{"compound": "IrZnCu6", "space_group": "Cmmm", "method": "ML-DFT (r2SCAN)", "imaginary part of the dielectric constant due to interband transitions at 2 eV": 20.0}